Estimated by a model fitted to DFT

With ML-estimated HSE06, we obtain for La at a site normally held by Al in the first coordination shell of the Mo-on-Al substitution in α-Al2O3 a binding energy (attraction positive) for La_Al(0) + Mo_Al(0) → La_Al–Mo_Al(0) of 0.28 eV.

With ML-HSE06, we obtain for Ge at a site normally held by Ga and Si at a site normally held by Ga side by side in zinc-blende GaAs a E_B (neutral) of -0.29 eV.

Calculations on the F_i defect directly beside an interstitial Co atom in rutile SnO2 with ML-HSE06 yield a binding energy (positive if they attract) (between neutral defects) of 2.57 eV.

Calculations on substitutional P on the Ga sublattice next to substitutional Si on the Zn sublattice in InGaZnO4 in P2/m (an ordered alloy) with ML-HSE06 yield a binding energy when E_F lies at the conduction band's bottom of 0.27 eV.

With surrogate HSE06, we obtain for a single Na interstitial paired with C substituting for S at nearest-neighbour distance in 2H-WS2 in P63/mmc a binding energy (attraction positive) for C_S(-1) + Na_i(+1) → C_S–Na_i(0) of 0.78 eV.

With ML-HSE06, we obtain for C on La's site next to interstitial O in hexagonal La2O3 a binding energy for C_La(+2) + O_i(+2) → C_La–O_i(+4) of 0.06 eV.

Calculations on vanadium replacing Ge next to an interstitial K atom in zincblende Si0.5Ge0.5 (ordered alloy phase) with ML-predicted HSE06 yield an Eb for (vanadium_Ge–K_i)^2+ from vanadium_Ge^1+ + K_i^1+ (positive means attraction) of -0.02 eV.

With ML-HSE06, we obtain for Co at an interstitial site paired with the C_i defect at nearest-neighbour distance in diamond cubic Si a fixed-charge binding energy (q = -1) of 1.7 eV.

With estimated HSE06, we obtain for Li on Zn's site next to W on Zn's site in zinc-blende ZnTe an energy released by the reaction Li_Zn(-1) + W_Zn(+2) → Li_Zn–W_Zn(+1) of 0.63 eV.

With ML-HSE06, we obtain for C on Mo's site next to Cl on S's site in 2H-MoS2 in P63/mmc a binding energy of the complex formed via C_Mo(-1) + Cl_S(0) → C_Mo–Cl_S(-1) of 1.46 eV.

Calculations on Ta on the Cd site paired with a vacancy on the Cd site in zinc-blende CdTe with surrogate HSE06 yield a binding energy (positive if they attract) (between neutral defects) of 1.24 eV.

Calculations on Re on Hf's site next to Sc on Hf's site in monoclinic HfO2 with ML-HSE06 yield a binding energy (positive if they attract) (Fermi level at mid-gap) of 0.29 eV.